Calculated results with some random noise added

approximate HSE06 gives F occupying one O site and an extra O atom between lattice sites side by side in polar orthorhombic HfO2 (space group Pca21) (remark: F_O–O_i(-1) has rearranged away from the named sites; the host may rearrange around F_O–O_i(-3)) a E(-1/-3) − E_VBM of 5.47 eV.